compound	symmetry	system	functional	surface energy γ [J/m^2]
Ba2SrGe2	Pm, monoclinic	(010) surface plane	ML-DFT (r2SCAN)	0.54